cubic Cr3Rh (space group Fm-3m) / ML-r2SCAN / unscreened plasma energy of free electrons 3.20 eV
RaCaCrF7 (space group P21/c), at 300 K / ML-r2SCAN+U / heat capacity weighted anharmonic linewidth percent of frequency 4.26
orthorhombic Bi2Gd2GeO8 (space group Cmcm) / ML-r2SCAN+rVV10 / density 8.54 g/cm³
tetragonal AlO2SSc (space group P4mm), evaluated at temperature T = 300 K / ML-r2SCAN / frequency below which heat is carried (50%) 109 cm-1
L21-AlNi2Ti / ML-r2SCAN / vibrational free energy (50 K) 38.3 meV/atom
tetragonal BCLuMg (space group P4/nmm) / ML-r2SCAN / bulk over shear modulus 1.46
monoclinic Hf7N10Sc (space group Pm) / ML-r2SCAN / states at Fermi level 0.107 per eV per atom
MnNi2Zn9 (space group P4/mmm) / ML-r2SCAN / states at Fermi level 0.332 per eV per atom
orthorhombic BaY2O4 (barium yttrium oxide) (space group Pnma), Cl dopant on an O site / ML-r2SCAN with HSE06 band edges (remark: further charges may be stable) / transition level below conduction band (+1/0) 0.04 eV
orthorhombic CaCl2H6N2 (space group Cmcm) / ML-r2SCAN+rVV10 / hydrostatic bulk modulus 21 GPa
hexagonal Nb3O6Sr (space group P-62m) / ML-PBEsol / Young's modulus 170 GPa
SrFe2F8 (space group Cmmm) / ML-r2SCAN+U and HSE06 / refractive index 1.539
Rh3Ir2Pt (space group P4/mmm) / ML-r2SCAN / sunlight absorbed by an opaque piece 17.6 %
tetragonal PdRhV2 (space group P4/mmm) / ML-r2SCAN / cohesive energy with spin-orbit coupling 5.00 eV/atom
trigonal HfZn8Zr3 (space group P3m1) / ML-r2SCAN / reflectance (650 nm) 58.7 %
BaSr2InCu4Se8 (space group P6/m) / ML-r2SCAN+rVV10 / density 5.59 g/cm³
rhombohedral Cl8K5Na3 (space group R-3m), (11-26) face / ML-r2SCAN+rVV10 / tensile surface stress averaged over directions 0.15 N/m
triclinic C14H26AuF6Ag10Al2O4P (space group P-1) / ML-r2SCAN+rVV10 / Poisson ratio 0.351
Ra3HfZr2O9 (space group P-3m1), at 300 K / ML-r2SCAN / frequency below which heat is carried (90%) 260 cm-1
Cc Cu2SnS3(010) on Fm-3m SnF3(100) / ML-r2SCAN+rVV10 / shortest distance across 2.07 Å
triclinic Ca2CuF8 (space group P-1) / ML-r2SCAN shifted to the HSE06 gap / direct absorption at 589 nm 0.0 per μm
hexagonal CaNi5 (space group P6/mmm) / ML-r2SCAN / colour CIELAB (L*) 82.9
K2LiScBr6 (space group Fm-3m) / ML-r2SCAN+rVV10 shifted to the HSE06 gap / refractive index at 589 nm 1.87
orthorhombic Bi3Cu2SbSc5Zr6 (space group Pmmn) / ML-r2SCAN+rVV10 / volume 21.8 Å³ per atom
orthorhombic CuLaSe2 (space group Ima2) / ML-r2SCAN + SOC / r2SCAN gap with the coupling 1.08 eV
triclinic Cl2O10U (space group P-1) / ML-r2SCAN+rVV10 / hydrostatic bulk modulus 15 GPa
amorphous Si-Y-O-N (cation ratio Si:Y = 96:4, N/(N+O) = 0.33) / ML-r2SCAN with HSE06's shift (remark: a learned potential made the glass; this method failed a lab check) / refractive index at 633 nm 1.680
K2Ag2Bi2Te2O11 (space group P31c) / ML-r2SCAN shifted to the HSE06 gap / birefringence at 589 nm 0.032
triclinic HO5PZr2 (space group P-1), evaluated at temperature T = 300 K / ML-r2SCAN / four phonon percent of heat carrying phonons scattering 8.0
rhombohedral CsErSe2 (space group R-3m) / ML-r2SCAN+rVV10 / elastic constant (C11) 76 GPa
cubic AcAgInRh (space group F-43m) / ML-r2SCAN / formation energy with spin-orbit coupling -0.44 eV/atom
K2Li3I5 (space group C2/m) / ML-r2SCAN+rVV10 / isochoric specific heat at 298 K 0.330 J/(g K)